Estimated by a model fitted to DFT

| Compound | Case | Theory | Charge-conserving binding energy for Zr_Hf(0) + v_Si(0) → Zr_Hf–v_Si(0) [eV] |
|---|---|---|---|
| hafnon, HfSiO4 | Zr on Hf's site next to a vacancy of Si | ML-estimated HSE06 | 0.25 |